Machine-learning estimates, not calculations

P6/mmm SrAg5(0001) on Cmcm LaRh(001) / estimated r2SCAN+rVV10 / work of separation 1.9 J/m²
Pm-3n Mo3Si (110) on a Pbca ZnSb (010) substrate / estimated r2SCAN+rVV10 (remark: this method failed a lab check: work of separation) / work of separation 3.2 J/m²
Pm-3m Ba3SnO (110) on a Pm-3m ScPt (110) substrate / estimated r2SCAN+rVV10 / work of separation 0.8 J/m²
P63/mmc Co (10-11) on an I41/amd CaCrO4 (101) substrate / estimated r2SCAN+rVV10 (remark: this method failed a lab check: work of separation) / work of separation 1.7 J/m²
Pm-3m YbHg (110) on a Cmcm FeAl6 (100) substrate / estimated r2SCAN+rVV10 / work of separation 2.1 J/m²
P63/mmc Pt2B(0001) on P4/mmm Ba2Nb5O9(001) / estimated r2SCAN+rVV10 / work of separation 2 J/m²
Li(110) on ZrSiO4(101) (zircon structure) / estimated r2SCAN+rVV10 (remark: this method failed a lab check: a work of adhesion's change between two substrates) / work of separation 1.9 J/m²
P-6m2 MoP(10-10) on Pm-3m PdCu3(100) / estimated r2SCAN+rVV10 / work of separation 3.3 J/m²
Cd (0001) on top of Ga-terminated Ti2GaC (0001) / estimated r2SCAN+rVV10 (remark: this method has passed no lab check, and failed one on pairs that react) / work of separation 1.5 J/m²
I4/mcm Ni2B(101) on Pnma ZrPtGe(001) / estimated r2SCAN+rVV10 / work of separation 3.6 J/m²
P-3m1 Sb2Te(0001) on P63/mmc Ru(0001) / estimated r2SCAN+rVV10 / work of separation 2.1 J/m²
Sn (100) on top of Zr-terminated Zr2SnC (0001) / estimated r2SCAN+rVV10 (remark: this method has passed no lab check, and failed one on pairs that react) / work of separation 3.2 J/m²
P4/nmm WO3 (001) on a P63mc GaN (10-10) substrate / estimated r2SCAN+rVV10 / work of separation 0.8 J/m²
Pm-3m MgPd (111) on a Fd-3m Ge (111) substrate / estimated r2SCAN+rVV10 (remark: this method failed a lab check: work of separation) / work of separation 2.2 J/m²
P21/m TaSe3 (10-1) on an Im-3m Ta (110) substrate / estimated r2SCAN+rVV10 / work of separation 2.6 J/m²
Fd-3m YPt2 (111) on a Pn-3m SiC2N4 (111) substrate / estimated r2SCAN+rVV10 (remark: this method failed a lab check: work of separation) / work of separation 1.9 J/m²
P21/c As2Se3 (010) on a Fm-3m PbSe (110) substrate / estimated r2SCAN+rVV10 / work of separation 0.4 J/m²
P-31c Ti6O (10-10) on an I4/mcm W5Si3 (100) substrate / estimated r2SCAN+rVV10 / work of separation 5.2 J/m²
Fd-3m LaPt2(110) on R-3m Ba3V2O8(01-12) / estimated r2SCAN+rVV10 (remark: this method failed a lab check: work of separation) / work of separation 1.3 J/m²
C2/c Cu6Sn5 (100) on a P-3m1 Ba3MgNb2O9 (11-20) substrate / estimated r2SCAN+rVV10 (remark: this method failed a lab check: work of separation) / work of separation 0.9 J/m²
P2/c LuTaO4 (010) on a P63mc CdSe (11-20) substrate / estimated r2SCAN+rVV10 / work of separation 0.6 J/m²
P4/mmm CoPt (001) on a P-421c Pd4S (100) substrate / estimated r2SCAN+rVV10 / work of separation 3.8 J/m²
R-3m NaInSe2(10-14) on F-43m ZnTe(110) / estimated r2SCAN+rVV10 / work of separation 0.4 J/m²
Im-3m W (110) on a Pnma K2SO4 (001) substrate / estimated r2SCAN+rVV10 (remark: this method failed a lab check: work of separation) / work of separation 0.4 J/m²
R3m NiS (02-21) on a P-4m2 HgCdTe2 (100) [zincblende (110)] substrate / estimated r2SCAN+rVV10 (remark: this method failed a lab check: work of separation) / work of separation 0.5 J/m²
Cmcm BaPd (010) on a R-3m KLaS2 (10-14) substrate / estimated r2SCAN+rVV10 (remark: this method failed a lab check: work of separation) / work of separation 0.8 J/m²
Cmcm Pd3S (001) on a Cmcm ZrGe2 (010) substrate / estimated r2SCAN+rVV10 / work of separation 2.8 J/m²
Fm-3m Pt (100) on a R32 Ni3S2 (10-11) substrate / estimated r2SCAN+rVV10 / work of separation 2.9 J/m²
Cmc21 Ge2ON2(010) on P42/mnm MgTa2O6(101) / estimated r2SCAN+rVV10 / work of separation 1.7 J/m²
P3121 BiPO4 (10-10) on a Fm-3m NaI (110) substrate / estimated r2SCAN+rVV10 / work of separation 0.6 J/m²
Pm-3m Cu3Au (100) on a Pm-3m HoTl (100) substrate / estimated r2SCAN+rVV10 / work of separation 3.2 J/m²
P-3m1 PtTe2 (0001) on a Pnma PdSi (011) substrate / estimated r2SCAN+rVV10 / work of separation 1 J/m²